# Estimates from a network trained on simulations for possibly hypothetical materials

ML-r2SCAN+rVV10 with HSE06 band edges predicts that MgO(001) with a K(110) overlayer has an electron barrier of 2.43 eV.